Machine-learning estimates, not calculations

{"compound": "L21 Co2MnAl(100)/orthorhombic AlInN2(100) [wurtzite (11-20)]", "method": "ML-r²SCAN+rVV10", "remark": "this method failed a lab check: work of separation", "work of separation [J/m²]": 2.97}
{"compound": "hexagonal Mg(0001)/tetragonal HfO2(101)", "method": "ML-r²SCAN+rVV10", "remark": "this method failed a lab check: work of separation", "work of separation [J/m²]": 0.84}
{"compound": "orthorhombic ZrGe2(010)/tetragonal TiGa3(112)", "method": "ML-r²SCAN+rVV10", "work of separation [J/m²]": 3.03}
{"compound": "tetragonal TiSb2(101)/L12 NbIr3(100)", "method": "ML-r²SCAN+rVV10", "work of separation [J/m²]": 3.97}
{"compound": "cubic Cu3Au(100)/orthorhombic KAuO2(010)", "method": "ML-r²SCAN+rVV10", "remark": "this method failed a lab check: work of separation", "work of separation [J/m²]": 0.35}
{"compound": "cubic LaPt2(100)/orthorhombic LaRh(010)", "method": "ML-r²SCAN+rVV10", "work of separation [J/m²]": 2.02}
{"compound": "cubic ThN(110)/rhombohedral BiAlO3(11-20)", "method": "ML-r²SCAN+rVV10", "remark": "this method failed a lab check: work of separation", "work of separation [J/m²]": 3.77}
{"compound": "scheelite-type CaZnF4(112)/rhombohedral RbErO2(10-14)", "method": "ML-r²SCAN+rVV10", "work of separation [J/m²]": 1.06}
{"compound": "I4/mmm ZrH2(101) on P6/mmm SrPd5(11-21)", "method": "ML-r²SCAN+rVV10", "work of separation [J/m²]": 2.66}
{"compound": "monoclinic BiVO4(010)/rhombohedral Cs2O(0001)", "method": "ML-r²SCAN+rVV10", "work of separation [J/m²]": 0.62}
{"compound": "hexagonal WN(0001)/sillenite Bi12GeO20(100)", "method": "ML-r²SCAN+rVV10", "remark": "this method failed a lab check: work of separation", "work of separation [J/m²]": 2.69}
{"compound": "fcc Rh(100)/cubic NaBr(100)", "method": "ML-r²SCAN+rVV10", "remark": "this method failed a lab check: work of separation", "work of separation [J/m²]": 0.65}
{"compound": "hexagonal TiSe(10-10)/orthorhombic Sr2PdO3(001)", "method": "ML-r²SCAN+rVV10", "remark": "this method failed a lab check: work of separation", "work of separation [J/m²]": 0.36}
{"compound": "AuCu3-type TmIn3(100)/rhombohedral CdCN2(01-12)", "method": "ML-r²SCAN+rVV10", "remark": "this method failed a lab check: work of separation", "work of separation [J/m²]": 1.1}
{"compound": "Pb(001) coating on VB(111) (CrB structure)", "method": "ML-r²SCAN+rVV10", "remark": "this method has passed no lab check, and failed one on pairs that react", "work of separation [J/m²]": 1.72}
{"compound": "fcc Pd(100)/orthorhombic ScGe(010)", "method": "ML-r²SCAN+rVV10", "work of separation [J/m²]": 3.96}